At the ML-RPBE level, the (0001) surface of Mg3Rh4Si (R-3m) shows an O adsorption energy (RPBE) of -0.22 eV.